Estimated by a model fitted to DFT

We ran ML-HSE06 on B on the Al site paired with Fe on the Al site in cubic AlAs and found that its binding energy (B_Al[0] + Fe_Al[-] → (B_Al–Fe_Al)[-], > 0 is attractive) is 0.07 eV.